# Neural-network predictions (not calculations)

ML-r2SCAN+rVV10 with HSE06 band edges run on cubic Mg2Ge(110)/cuprite Cu2O(110) interface, fit 2 finished: valence band step from Cu2O to Mg2Ge = 1.33 eV
ML-r2SCAN+rVV10 with HSE06 band edges run on cubic BAs(110)/hexagonal CdS(11-20) interface finished: valence band step from CdS to BAs = 1.54 eV
ML-r2SCAN+rVV10 with HSE06 band edges run on anti-Ruddlesden-Popper Ca4P2O(110)/cubic NaBr(110) interface finished: valence band step from NaBr to Ca4P2O = 3.43 eV
ML-r2SCAN+rVV10 with HSE06 band edges run on rhombohedral MgTiO3(10-14)/orthorhombic GeSe(001) interface, fit 2 finished: valence band step from GeSe to MgTiO3 = -3.47 eV
ML-r2SCAN+rVV10 with HSE06 band edges run on trigonal HfSe2(0001)/rhombohedral GeSb2Te4(0001) interface finished: valence band step from GeSb2Te4 to HfSe2 = -0.90 eV
ML-r2SCAN+rVV10 with HSE06 band edges run on cubic LiCl(100)/cubic KCl(100) interface finished: valence band step from KCl to LiCl = 0.00 eV
ML-r2SCAN+rVV10 with HSE06 band edges run on trigonal Ge2Sb2Te5(0001)/tetragonal BaO2(001) interface finished: valence band step from BaO2 to Ge2Sb2Te5 = 1.22 eV
ML-r2SCAN+rVV10 with HSE06 band edges run on C2/c SnNb2O6(100) on Pna21 MgSiN2(010) finished: valence band step from MgSiN2 to SnNb2O6 = 0.60 eV
ML-r2SCAN+rVV10 with HSE06 band edges run on Pnma LaGaO3(100) on P21 Te2O5(100), fit 2 finished: valence band step from Te2O5 to LaGaO3 = 0.31 eV
ML-r2SCAN+rVV10 with HSE06 band edges run on cubic CeO2(110)/tetragonal MgF2(110) interface finished: valence band step from MgF2 to CeO2 = 3.17 eV
ML-r2SCAN+rVV10 with HSE06 band edges run on rock-salt MgO(100)/cubic ErNiSb(100) interface (remark: 4f levels left out) finished: valence band step from ErNiSb to MgO = -3.79 eV
ML-r2SCAN+rVV10 with HSE06 band edges run on F-43m SiC(110) on P63/mmc MnTe(0001) finished: valence band step from MnTe to SiC = -1.44 eV